Surrogate-model predictions

Within ML-estimated HSE06, Sn replacing a Ga atom beside Na at a Ga site in beta-Ga2O3 (C2/m) (remark: shallow levels aren't counted) is found to have a ε(0/-1) measured down from the conduction band edge of 3.17 eV.
In replacing a B atom paired with substitutional P on the B sublattice in zinc-blende BAs was studied in ML-HSE06 (remark: shallow levels aren't counted), where its +2/+1 thermodynamic level below the CBM equals 0.87 eV.
Within surrogate HSE06, the Be_Hf-Ca_Hf pair in ferroelectric orthorhombic HfO2 (remark: shallow levels aren't counted) is found to have an energy of the +1/0 transition below the conduction band bottom of 5.3 eV.
Al on Si's site next to S on O's site in Si2N2O (Cmc21) was studied in estimated HSE06 (remark: shallow levels aren't counted), where its ε(+3/+1) measured down from the conduction band edge equals 6.03 eV.
The C_O-Te_O pair in HfZrO4 (Pc) (an ordered alloy) was studied in ML-predicted HSE06 (remark: shallow levels aren't counted), where its ε(-2/-4) measured down from the conduction band edge equals 0.09 eV.
Within ML-HSE06, the nearest-neighbour configuration of one B atom in place of a host C atom and Zn on the C sublattice in zinc-blende SiC (remark: shallow levels aren't counted) is found to have an energy of the -1/-2 transition below the conduction band bottom of 0.45 eV.
Within ML-predicted HSE06, the As_La substitutional defect and the Sr-on-La substitution side by side in hexagonal La2O3 (P-3m1) (remark: shallow levels aren't counted) is found to have a E_C − ε(-1/-3) of 1.41 eV.
Within ML-estimated HSE06, C on Al's site next to K on Al's site in wurtzite AlN (P63mc) (remark: shallow levels aren't counted) is found to have a ε(-1/-3) measured down from the conduction band edge of 0.63 eV.